ML-r2SCAN+rVV10 gives amorphous 43.8Ta₂O₅·43.8SiO₂·12.5Al₂O₃ (remark: a learned potential made the glass) a formation energy per atom of -3.01 eV atom⁻¹.

ML-r2SCAN+rVV10 gives amorphous In9Se74Zr17 (remark: a learned potential made the glass) a formation energy per atom of -0.64 eV atom⁻¹.

ML-r2SCAN+rVV10 predicts that amorphous 91.3SiO₂·2.6In₂O₃·6.2SrO (remark: a learned potential made the glass) has a formation energy per atom of -2.93 eV atom⁻¹.

ML-r2SCAN+rVV10 gives a-In₇₀P₁₈Te₁₂ (remark: a learned potential made the glass) a formation energy per atom of -0.09 eV atom⁻¹.

ML-r2SCAN meta-GGA predicts that Cu₄₈Ni₃₂Ta₁₁B₉ metallic glass (remark: a learned potential made the glass) has a formation energy per atom of 0.00 eV atom⁻¹.

ML-r2SCAN+rVV10 predicts that amorphous 71.8HfO₂·17.6Al₂O₃·10.6ZrO₂ (remark: a learned potential made the glass) has a formation energy per atom of -3.59 eV atom⁻¹.

ML-r2SCAN+rVV10 gives a-Ge₃₅Sb₁₇Se₄₈ (remark: a learned potential made the glass) a formation energy per atom of -0.10 eV atom⁻¹.

ML-r2SCAN+rVV10 predicts that La₈₁P₁₉ metallic glass (remark: a learned potential made the glass) has a formation energy per atom of -0.52 eV atom⁻¹.

ML-r2SCAN+rVV10 predicts that a-Ge₁₆As₃₆Te₄₈ (remark: a learned potential made the glass) has a formation energy per atom of 0.09 eV atom⁻¹.

ML-r2SCAN+rVV10 predicts that amorphous 79.5SiO₂·18.7B₂O₃·1.8Al₂O₃ (remark: a learned potential made the glass) has a formation energy per atom of -2.86 eV atom⁻¹.

ML-r2SCAN+rVV10 predicts that amorphous Cu62As24Zn14 oxide (remark: a learned potential made the glass) has a formation energy per atom of -1.38 eV atom⁻¹.

ML-r2SCAN+rVV10 predicts that amorphous Zr85Bi15 oxide (remark: a learned potential made the glass) has a formation energy per atom of -3.37 eV atom⁻¹.

ML-r2SCAN+rVV10 gives amorphous Zr74N26 oxide (remark: a learned potential made the glass) a formation energy per atom of -3.21 eV atom⁻¹.

ML-r2SCAN+rVV10 gives amorphous Hf70La19N11 oxide (remark: a learned potential made the glass) a formation energy per atom of -3.63 eV atom⁻¹.

ML-r2SCAN+rVV10 gives amorphous Co55Mg45 oxide (remark: a learned potential made the glass) a formation energy per atom of -2.18 eV atom⁻¹.

ML-r2SCAN+rVV10 predicts that amorphous Ge44As10Te46 (remark: a learned potential made the glass) has a formation energy per atom of 0.08 eV atom⁻¹.